Values estimated by a neural network for known or invented materials.

Q: What does ML-r²SCAN+rVV10 give for aluminum tin selenide (Al4SnSe4) (Pa-3, cubic)?
A: The elastic constant (C12) is 23 GPa.

Q: What does ML-r2SCAN meta-GGA give for NaBeP (P63/mmc)?
A: The elastic constant (C12) is 32 GPa.

Q: What does ML-r2SCAN meta-GGA give for rhodium selenide (Rh3Se) (Cmcm, orthorhombic)?
A: The elastic constant (C12) is 113 GPa.

Task: estimate the ML-r²SCAN+rVV10 result for Hf3H9P9O2 (P2_1, monoclinic).
Answer: elastic constant (C12) 15 GPa

Q: What does ML-r2SCAN meta-GGA give for lanthanum tantalum germanide (LaTaGe) (Cm, monoclinic)?
A: The elastic constant (C12) is 63 GPa.

Q: What does ML-r²SCAN+rVV10 give for SCl2 (P2_1/c, monoclinic)?
A: The elastic constant (C12) is 4 GPa.

Task: estimate the ML-r2SCAN meta-GGA result for intermetallic Hf3RhPd2Sn3 (P-62m, hexagonal).
Answer: elastic constant (C12) 116 GPa

Task: estimate the ML-r2SCAN meta-GGA result for Ti4Al5Fe2Pt3 (C2/m).
Answer: elastic constant (C12) 108 GPa

Q: What does ML-r2SCAN meta-GGA give for intermetallic Nb5Al10Mo4 (P2_1/c, monoclinic)?
A: The elastic constant (C12) is 114 GPa.

Q: What does ML-r2SCAN meta-GGA give for intermetallic Ba2Sr3In4 (P-3m1, trigonal)?
A: The elastic constant (C12) is 16 GPa.

Q: What does ML-r2SCAN meta-GGA give for intermetallic VMnAlIr (Pmmm, orthorhombic)?
A: The elastic constant (C12) is 106 GPa.

Task: estimate the ML-r2SCAN meta-GGA result for intermetallic Ti3AuAl (Cmcm, orthorhombic).
Answer: elastic constant (C12) 119 GPa

Task: estimate the ML-r2SCAN meta-GGA result for InNb2TiTa3C4 (P-6m2, hexagonal).
Answer: elastic constant (C12) 121 GPa

Q: What does ML-r2SCAN meta-GGA give for Ba3Pd4In2 (C2/m)?
A: The elastic constant (C12) is 37 GPa.

Task: estimate the ML-r2SCAN meta-GGA result for intermetallic Mg4AgAu5 (P4/mmm, tetragonal).
Answer: elastic constant (C12) 92 GPa

Task: estimate the ML-r2SCAN meta-GGA result for barium thorium iridium oxide (Ba4ThIr3O12) (R-3m, rhombohedral).
Answer: elastic constant (C12) 95 GPa

Q: What does ML-r2SCAN meta-GGA give for intermetallic LaMg3Co (P2_1/m, monoclinic)?
A: The elastic constant (C12) is 30 GPa.

Task: estimate the ML-r2SCAN meta-GGA result for intermetallic YAuGa2 (Cmcm, orthorhombic).
Answer: elastic constant (C12) 62 GPa

Task: estimate the ML-r2SCAN meta-GGA result for intermetallic Pd5In (P-62m, hexagonal).
Answer: elastic constant (C12) 145 GPa

Task: estimate the ML-r²SCAN+rVV10 result for iridium palladium selenide (IrPdSe4) (Cm, monoclinic).
Answer: elastic constant (C12) 45 GPa

Task: estimate the ML-r2SCAN meta-GGA result for barium tantalum fluoride (BaTaF7) (P2_1/m, monoclinic).
Answer: elastic constant (C12) 32 GPa

Task: estimate the ML-r2SCAN meta-GGA result for Pd2CuAu (I4mm).
Answer: elastic constant (C12) 125 GPa

Q: What does ML-r2SCAN meta-GGA give for intermetallic DyCoPdPt (P3m1, trigonal)?
A: The elastic constant (C12) is 117 GPa.

Q: What does ML-r2SCAN meta-GGA give for Pt6Ta2La3Na2N (I4/mmm, tetragonal)?
A: The elastic constant (C12) is 75 GPa.